Rough figures, taken from calculations and perturbed at random

Compound & Space group & Case & Theory & Remark & Result \\
\hline
wurtzite AlN & - & Al vacancy defect paired with a Zn-for-Al substitution ($\mathrm{Vac_{Al}}$–$\mathrm{Zn_{Al}}$) & approximate DFT-HSE06 & Zn_Al–v_Al(-4) may not be converged; Zn_Al–v_Al can rearrange into a lower defect; v_Al can rearrange into a lower defect & pair binding energy (Fermi level at the conduction band minimum, positive = bound) -1.3 eV \\
low quartz (SiO$_2$) & - & C-for-Si substitution paired with a C-for-Si substitution ($\mathrm{C_{Si}}$–$\mathrm{C_{Si}}$) & approximate DFT-HSE06 & C_Si–C_Si(0) may not be converged & pair binding energy (Fermi level in the middle of the gap, positive = bound) -0.53 eV \\
θ-Al$_2$O$_3$ & - & H in an interstitial position paired with a Si-for-Al substitution ($\mathrm{H_{i}}$–$\mathrm{Si_{Al}}$) & approximate DFT-HSE06 & - & pair binding energy (Fermi level at the valence band maximum, positive = bound) -0.54 eV \\
monoclinic Ga$_2$O$_3$ & - & H in an interstitial position paired with a N-for-O substitution ($\mathrm{H_{i}}$–$\mathrm{N_{O}}$) & approximate DFT-HSE06 & - & pair binding energy (($\mathrm{N_{O}}$-$\mathrm{H_{i}}$)$^{0}$ formed from $\mathrm{N_{O}}^{1-}$ + $\mathrm{H_{i}}^{1+}$, positive = bound) 1.54 eV \\
monoclinic HfO2 & P21/c & Lu on Hf's site next to Nb on Hf's site & approximate DFT-HSE06 & - & pair binding energy (($\mathrm{Lu_{Hf}}$-$\mathrm{Nb_{Hf}}$)$^{2-}$ formed from $\mathrm{Lu_{Hf}}^{1-}$ + $\mathrm{Nb_{Hf}}^{1-}$, positive = bound) -0.05 eV \\
hexagonal La$_2$O$_3$ & P$\bar{3}$m1 & La vacancy defect paired with an Y-for-La substitution ($\mathrm{Vac_{La}}$–$\mathrm{Y_{La}}$) & approximate DFT-HSE06 & the host may rearrange around Y_La–v_La(-1); the host may rearrange around v_La(-1) & pair binding energy (($\mathrm{Y_{La}}$-$\mathrm{Vac_{La}}$)$^{1-}$ formed from $\mathrm{Y_{La}}^{0}$ + $\mathrm{Vac_{La}}^{1-}$, positive = bound) 0.47 eV \\
zincblende GaP & - & Mg-for-Ga substitution paired with a Cd-for-Ga substitution ($\mathrm{Mg_{Ga}}$–$\mathrm{Cd_{Ga}}$) & approximate DFT-HSE06 & - & pair binding energy (Fermi level in the middle of the gap, positive = bound) -0.24 eV \\
ZB GaAs & - & Zn-for-Ga substitution paired with a Cu-for-Ga substitution ($\mathrm{Zn_{Ga}}$–$\mathrm{Cu_{Ga}}$) & approximate DFT-HSE06 & - & pair binding energy (($\mathrm{Cu_{Ga}}$-$\mathrm{Zn_{Ga}}$)$^{1-}$ formed from $\mathrm{Cu_{Ga}}^{0}$ + $\mathrm{Zn_{Ga}}^{1-}$, positive = bound) -0.25 eV \\
wurtzite ZnO & P63mc & Ag on Zn's site next to Cl on O's site & approximate DFT-HSE06 & - & pair binding energy (($\mathrm{Ag_{Zn}}$-$\mathrm{Cl_{O}}$)$^{0}$ formed from $\mathrm{Ag_{Zn}}^{1-}$ + $\mathrm{Cl_{O}}^{1+}$, positive = bound) 0.77 eV \\
tetragonal SnO & - & H in an interstitial position paired with a Sn vacancy defect ($\mathrm{H_{i}}$–$\mathrm{Vac_{Sn}}$) & approximate DFT-HSE06 & - & pair binding energy (neutral pair from neutral constituents, positive = bound) 2.29 eV \\
4H-SiC & - & H in an interstitial position paired with a P-for-C substitution ($\mathrm{H_{i}}$–$\mathrm{P_{C}}$) & approximate DFT-HSE06 & - & pair binding energy (($\mathrm{P_{C}}$-$\mathrm{H_{i}}$)$^{2+}$ formed from $\mathrm{P_{C}}^{1+}$ + $\mathrm{H_{i}}^{1+}$, positive = bound) -0.48 eV \\
diamond cubic Si & - & H in an interstitial position paired with a substitutional B impurity ($\mathrm{H_{i}}$–$\mathrm{B_{Si}}$) & approximate DFT-HSE06 & - & pair binding energy (neutral pair from neutral constituents, positive = bound) 1.61 eV \\
HfZrO$_4$ & Pc & O vacancy defect paired with an O vacancy defect ($\mathrm{Vac_{O}}$–$\mathrm{Vac_{O}}$), ordered alloy phase & approximate DFT-HSE06 & - & pair binding energy (($\mathrm{Vac_{O}}$-$\mathrm{Vac_{O}}$)$^{4-}$ formed from $\mathrm{Vac_{O}}^{2-}$ + $\mathrm{Vac_{O}}^{2-}$, positive = bound) 0.26 eV \\
monoclinic ZrO2 & P21/c & Si on Zr's site next to Ti on Zr's site & approximate DFT-HSE06 & - & pair binding energy (($\mathrm{Si_{Zr}}$-$\mathrm{Ti_{Zr}}$)$^{1-}$ formed from $\mathrm{Si_{Zr}}^{0}$ + $\mathrm{Ti_{Zr}}^{1-}$, positive = bound) 0.55 eV \\
CuAu-I ordered InGaAs$_2$ & - & Zn-for-Ga substitution paired with a Zn-for-Ga substitution ($\mathrm{Zn_{Ga}}$–$\mathrm{Zn_{Ga}}$), ordered alloy phase & approximate DFT-HSE06 & - & pair binding energy (Fermi level at the valence band maximum, positive = bound) -0.32 eV \\
zincblende InP & F$\bar{4}$3m & Se-for-P substitution paired with a P-on-In antisite ($\mathrm{Se_{P}}$–$\mathrm{P_{In}}$) & approximate DFT-HSE06 & - & pair binding energy (($\mathrm{P_{In}}$-$\mathrm{Se_{P}}$)$^{1+}$ formed from $\mathrm{P_{In}}^{0}$ + $\mathrm{Se_{P}}^{1+}$, positive = bound) 0.6 eV \\
InGaZnO4 & P2/m & Li on Zn's site next to Sn on Ga's site, an ordered alloy & approximate DFT-HSE06 & - & pair binding energy (($\mathrm{Li_{Zn}}$-$\mathrm{Sn_{Ga}}$)$^{0}$ formed from $\mathrm{Li_{Zn}}^{1-}$ + $\mathrm{Sn_{Ga}}^{1+}$, positive = bound) 0.62 eV \\
2H-WS2 & P63/mmc & C on S's site next to C on S's site & approximate DFT-HSE06 & - & pair binding energy (neutral pair from neutral constituents, positive = bound) 1.55 eV \\
wurtzite GaN & P63mc & Mn on Ga's site next to Sn on Ga's site & approximate DFT-HSE06 & - & pair binding energy (($\mathrm{Mn_{Ga}}$-$\mathrm{Sn_{Ga}}$)$^{2+}$ formed from $\mathrm{Mn_{Ga}}^{1+}$ + $\mathrm{Sn_{Ga}}^{1+}$, positive = bound) -1 eV \\
2H-WSe$_2$ & P6$_3$/mmc & W vacancy defect paired with a Cl-for-Se substitution ($\mathrm{Vac_{W}}$–$\mathrm{Cl_{Se}}$) & approximate DFT-HSE06 & - & pair binding energy (Fermi level at the conduction band minimum, positive = bound) 2.2 eV \\
beta-Si3N4 & P63/m & Hf on Si's site next to a vacancy of Si & approximate DFT-HSE06 & Hf_Si–v_Si(0) can rearrange into a lower defect; the host may rearrange around Hf_Si–v_Si(0); Hf_Si–v_Si can rearrange into a lower defect; v_Si can rearrange into a lower defect & pair binding energy (Fermi level at the valence band maximum, positive = bound) 1.79 eV \\
bixbyite In$_2$O$_3$ & - & Ge-for-In substitution paired with a C-for-O substitution ($\mathrm{Ge_{In}}$–$\mathrm{C_{O}}$) & approximate DFT-HSE06 & - & pair binding energy (($\mathrm{C_{O}}$-$\mathrm{Ge_{In}}$)$^{3+}$ formed from $\mathrm{C_{O}}^{2+}$ + $\mathrm{Ge_{In}}^{1+}$, positive = bound) 1.24 eV \\
diamond-cubic Ge & Fd$\bar{3}$m & H in an interstitial position paired with a lattice vacancy ($\mathrm{H_{i}}$–$\mathrm{Vac_{Ge}}$) & approximate DFT-HSE06 & - & pair binding energy (Fermi level in the middle of the gap, positive = bound) 2.02 eV \\
zincblende SiGe & - & F in an interstitial position paired with an As-for-Si substitution ($\mathrm{F_{i}}$–$\mathrm{As_{Si}}$), ordered alloy phase & approximate DFT-HSE06 & F_i can rearrange into a lower defect & pair binding energy (Fermi level at the conduction band minimum, positive = bound) 0.12 eV \\